Estimated by a model fitted to DFT

magnesium oxide (MgO), interstitial chlorine (Cl(i)) diffusion, singly negative; ML-hybrid DFT (HSE06); migration barrier 1.41 eV
2H-tungsten diselenide, Co(i)–Ni(W); surrogate hybrid DFT (HSE06) (remark: shallow levels aren't counted); transition level above valence band (+1/0) 0.18 eV
silicon (Si), Li(i)–Te(Si); ML-hybrid DFT (HSE06); binding energy (positive if they attract) (between neutral defects) 0.43 eV
4H-silicon carbide, K(i)–Cl(C); surrogate hybrid DFT (HSE06); binding energy (positive if they attract) (Cl_C(-1) + K_i(+1) + e⁻ → Cl_C–K_i(-1)) 1.16 eV
aluminum nitride (AlN), diffusion of the Fe(Al)-Va(Al) complex, singly negative; estimated hybrid DFT (HSE06); migration barrier 2.83 eV
wurtzite ZnO (P63mc), La on Zn's site next to interstitial Ni; estimated hybrid DFT (HSE06); binding energy (positive if they attract) (between neutral defects) 0.08 eV
beta-silicon nitride, O(i)–Lu(Si); ML-estimated hybrid DFT (HSE06) (remark: shallow levels aren't counted); transition level above valence band (0/-1) 1.02 eV
CaF2 (Fm-3m), S on F's site next to interstitial Cu; ML-estimated hybrid DFT (HSE06); binding energy (positive if they attract) (between neutral defects) 4.95 eV
zinc-blende GaAs (F-43m), Na on Ga's site next to a vacancy of Ga; estimated hybrid DFT (HSE06) (remark: shallow levels aren't counted); transition level above valence band (-1/-2) 0.61 eV
rutile tin dioxide, interstitial gallium (Ga(i)) diffusion, singly positive; surrogate DFT (r2SCAN); migration barrier 0.54 eV
monoclinic HfO2 (P21/c), Al on Hf's site next to Be on Hf's site; estimated hybrid DFT (HSE06); binding energy (positive if they attract) (Al_Hf(0) + Be_Hf(0) → Al_Hf–Be_Hf(0)) 1.5 eV
rhombohedral lanthanum aluminate (R-3c, no. 167), Sn(Al)–P(La); surrogate hybrid DFT (HSE06) (remark: shallow levels aren't counted); transition level above valence band (-2/-3) 4.78 eV
LiTaO3 (R3c), Si migration by the interstitial mechanism, rhombohedral, charge +2; estimated hybrid DFT (HSE06); migration barrier 1.51 eV
gallium nitride (GaN), Mg(Ga)–K(Ga); surrogate hybrid DFT (HSE06); binding energy (positive if they attract) (K_Ga(+1) + Mg_Ga(-1) → K_Ga–Mg_Ga(0)) 0.82 eV
C (Fd-3m), N on C's site next to interstitial Li; ML-estimated hybrid DFT (HSE06); binding energy (positive if they attract) (between neutral defects) 3.65 eV
Si2N2O (Cmc21), Cl on N's site next to Mo on Si's site; estimated hybrid DFT (HSE06); binding energy (positive if they attract) (Cl_N(+1) + Mo_Si(0) → Cl_N–Mo_Si(+1)) 1.94 eV
alpha-alumina, Li(i)–Fe(Al); ML-predicted hybrid DFT (HSE06); binding energy (positive if they attract) (Fe_Al(+2) + Li_i(+1) → Fe_Al–Li_i(+3)) -0.79 eV
tetragonal strontium titanate (I4/mcm, no. 140), P(Ti)–Al(Ti); ML-estimated hybrid DFT (HSE06); binding energy (positive if they attract) (Al_Ti(-1) + P_Ti(+1) → Al_Ti–P_Ti(0)) 0.08 eV
IGZO (InGaZnO4) (P2/m, no. 10), Va(Zn)–Be(Ga), ordered alloy phase; ML-predicted hybrid DFT (HSE06) (remark: shallow levels aren't counted); transition level above valence band (+1/0) 0.88 eV
hexagonal boron nitride, Y(B)–C(N); ML-hybrid DFT (HSE06); binding energy (positive if they attract) (C_N(+1) + Y_B(+1) → C_N–Y_B(+2)) 1.23 eV
germanium (Ge), O(i)–O(Ge); ML-hybrid DFT (HSE06); binding energy (positive if they attract) (between neutral defects) 1.2 eV
zircon-type ZrSiO4, interstitial zinc (Zn(i)) diffusion, net charge 0; surrogate hybrid DFT (HSE06); migration barrier 0.4 eV
wurtzite BeO (P63mc), Ca on Be's site next to interstitial Cr; estimated hybrid DFT (HSE06) (remark: shallow levels aren't counted); transition level above valence band (+2/+1) 3.86 eV
bixbyite scandium oxide, diffusion of the F(O)-Va(O) complex, triply positive; ML-DFT (r2SCAN); migration barrier 1.08 eV